Properties predicted by machine learning for possibly hypothetical materials:

Compound, Symmetry, Functional, ε_s
Mg3Ga2P4, Pnnm, ML-DFT-r2SCAN, 20